# Values estimated by a neural network for materials that may not exist (not first-principles results)

ML-r²SCAN with hybrid band edges predicts that a film of a-AlPrO$_3$ on 4H-SiC (remark: a learned potential made the glass; this method failed a lab check; 4f levels left out) has an electron injection barrier of 0.72 eV.
ML-r²SCAN with hybrid band edges gives a film of a-Sn$_{0.7}$Al$_{0.3}$O$_{1.85}$ on GaAs (remark: a learned potential made the glass; this method failed a lab check) an electron injection barrier of -0.71 eV.
ML-r²SCAN with hybrid band edges predicts that a film of a-SrSiO$_3$ on Si$_3$Ge (remark: a learned potential made the glass; this method failed a lab check) has an electron injection barrier of 2.27 eV.
ML-r²SCAN with hybrid band edges gives a film of a-Sr$_{0.6}$Ta$_{0.4}$O$_{1.6}$ on GaN (remark: a learned potential made the glass; this method failed a lab check) an electron injection barrier of 1.82 eV.